Estimated by a model fitted to DFT

| Crystal | Functional | Work of separation [J/m²] |
|---|---|---|
| Ni$_3$P(101) [I$\bar{4}$] with a CoSn(10$\bar{1}$0) [P6/mmm] overlayer | ML-estimated r2SCAN+rVV10 | 3.1 |
| NbC(100) [Fm$\bar{3}$m] with an InTe(111) [Fm$\bar{3}$m] overlayer | ML-estimated r2SCAN+rVV10 | 0.9 |
| YPt$_2$(110) [Fd$\bar{3}$m] with a MoP(10$\bar{1}$1) [P$\bar{6}$m2] overlayer | ML-estimated r2SCAN+rVV10 | 3.2 |
| V(110) [Im$\bar{3}$m] with a TaN(11$\bar{2}$0) [P$\bar{6}$2m] overlayer | ML-estimated r2SCAN+rVV10 | 5.2 |